Surrogate-model predictions

| crystal | functional | remark | ideal work of separation (W_sep) [J/m2] |
|---|---|---|---|
| Ba2CaWO6 (110) deposited on PbClF (001) | surrogate r²SCAN+rVV10 | - | 0.68 |
| YPt3 (110) deposited on ilmenite-type CaSnO3 (10-14) | surrogate r²SCAN+rVV10 | this method failed a lab check: work of separation | 1.97 |